Estimates, from a fitted model

Columns: ML-estimated Debye characteristic temperature [K]; ML-estimated formation enthalpy [eV/atom]
NdAl2Sb2 (P4/nmm), 246 -0.61
MnNi3O (Pm-3m, #221), 361 -0.63
La2W, 154 0.14
Ce3Rh, 130 -0.47
ErPtSi5, 388 -0.51
Cr3I2C, 241 -0.25
Ho3As, 220 -0.85
Ce2As2Pb, 211 -1.21
RuGe2 (Pmmn, #59), 440 -0.26
Zr5Ge2.2Ru0.8 (P63/mcm), 313 -0.78
Fe0.9Ni0.1, 421 -0.01
AsCl2.95Br0.05, 147 -0.80
Ba1.92SrCa0.08MoO6, 335 -2.87
YN2, 512 -1.10
CaCu1.581Ag0.279P2, 329 -0.65
Y3V5Ni6C3Se10, 291 -0.80